{"compound": "amorphous As₃₉Te₄₀Se₂₁", "method": "ML-DFT-r2SCAN", "remark": "a learned potential made the glass", "ε_s": 20}
{"compound": "ErGa₂ on top of Si (110)", "method": "ML-r2SCAN with HSE06 band edges", "remark": "this method failed a lab check; 4f levels left out", "Schottky barrier height for electrons [eV]": 0.4}